Machine-learning estimates, not calculations

[ML-HSE06] monoclinic HfO2 (P21/c), first-neighbour pair formed by a single Li atom replacing Hf and the Lu_Hf substitutional defect: binding energy (positive if they attract) (Li_Hf(+1) + Lu_Hf(0) → Li_Hf–Lu_Hf(+1)) = 0.88 eV